Estimated by a model fitted to DFT

ML-predicted HSE06 gives Si on Ga's site next to Ti on Ga's site in zinc-blende GaAs a binding energy (positive if they attract) (Fermi level at mid-gap) of 0 eV.

ML-estimated HSE06 gives the nearest-neighbour pair of a single Al atom replacing Si and the Zn-on-Si substitution in diamond cubic Si (Fd-3m) (remark: shallow levels aren't counted) a thermodynamic charge transition level (0/-1) from the valence band of 0.28 eV.

ML-HSE06 gives a complex of C replacing an O atom and a vacancy on the Si site in α-quartz SiO2 (remark: shallow levels aren't counted) a 0/-1 charge-state transition energy above the VBM of 4.58 eV.

estimated HSE06 gives a single Li interstitial next to Mo occupying one Ga site in β-Ga2O3 a charge-neutral pair binding energy of 0.08 eV.

ML-HSE06 gives the first-neighbour pair formed by the Be_Mo substitutional defect and a single Ag atom replacing Mo in bulk 2H-MoS2 (remark: shallow levels aren't counted) a E(0/-1) − E_VBM of 0.25 eV.

estimated HSE06 gives La replacing a Hf atom paired with an extra, interstitial N atom in monoclinic HfO2 a binding energy (positive if they attract) (Fermi level at the conduction band's bottom) of -0.17 eV.

surrogate HSE06 gives a nearest-neighbor pair of a Fe_i interstitial and silicon replacing an oxygen atom in wurtzite ZnO (remark: shallow levels aren't counted) a thermodynamic +2/+1 level above the valence band of 1.71 eV.

surrogate r2SCAN gives interstitially diffusing Cr carrying total charge +2 in SiC (F-43m) (3C) a long-range migration barrier of 3.26 eV.

ML-estimated HSE06 gives a nearest-neighbor pair of an O interstitial and a Mg_Zn substitution in zinc-blende ZnSe a neutral binding energy of 0.29 eV.

ML-predicted HSE06 predicts that Sb on In's site next to interstitial C in zinc-blende InP (F-43m) (remark: shallow levels aren't counted) has a +2/+1 level, VBM-referenced of 0.42 eV.

surrogate HSE06 predicts that the first-neighbour pair formed by N at an interstitial site and Cu occupying one Hf site in Hf0.5Zr0.5O2 in hafnia's polar orthorhombic form, with Hf and Zr in alternate (001) planes (remark: shallow levels aren't counted) has a transition level above valence band (+2/+1) of 1.58 eV.

ML-estimated HSE06 gives the F_N-Li_i complex in orthorhombic Si2N2O a binding energy (positive if they attract) (Fermi level at mid-gap) of 0.57 eV.

ML-HSE06 predicts that a pair made of a vanadium interstitial defect and a hydrogen interstitial defect in A-type La₂O₃ (remark: shallow levels aren't counted) has an ε(4+/3+) − Ev of 2.68 eV.

ML-estimated r2SCAN predicts that interstitial palladium diffusion in YF3 (Pnma) (orthorhombic, charge 0) has a kinetic barrier to long-range diffusion of 0.8 eV.

surrogate HSE06 predicts that a complex of a Sn_Y substitution and a F atom at an interstitial site in bixbyite Y2O3 has a binding energy (positive if they attract) (Fermi level at the conduction band's bottom) of -0.44 eV.

ML-predicted HSE06 predicts that Mg on Ga's site next to interstitial H in wurtzite GaN has a binding energy (positive if they attract) (Mg_Ga(-1) + H_i(+1) → Mg_Ga–H_i(0)) of 1.12 eV.

ML-HSE06 gives the 1NN complex of the In-on-Si substitution with a single F atom replacing O in ZrSiO4 (I41/amd) an energy lowering upon pairing, F_O(-1) + In_Si(-1) → F_O–In_Si(-2) of 0.53 eV.

ML-predicted r2SCAN predicts that the -4 state of In-site Sr with an adjacent In vacancy in In2O3 (Ia-3) (bixbyite) has a hopping barrier for long-range diffusion of 2.39 eV.

ML-predicted HSE06 gives Zr(i) in the +1 charge state in β-Si3N4 a migration barrier of 1 eV.

ML-predicted HSE06 gives Nb on the La site next to a Co_i interstitial in rhombohedral LaAlO3 (R-3c) a reaction energy gain for Nb_La(-1) + Co_i(0) → Nb_La–Co_i(-1) of 1.39 eV.

surrogate HSE06 gives a complex of the Si_B substitutional defect and Ag substituting for B at nearest-neighbour separation in h-BN (P63/mmc) (remark: shallow levels aren't counted) a E(0/-1) − E_VBM of 2.12 eV.

estimated r2SCAN gives migration of interstitial iron in MgO (Fm-3m) (rock-salt, charge +3) a migration enthalpy of 0.86 eV.

ML-predicted r2SCAN gives Bi_W + V_W complex in W (Im-3m) (bcc) an activation energy for migration of 2.29 eV.

surrogate HSE06 predicts that Se occupying one O site adjacent to Cl at a site normally held by O in monoclinic ZrO2 (remark: shallow levels aren't counted) has a 0/-1 ionization level above the VBM of 4.95 eV.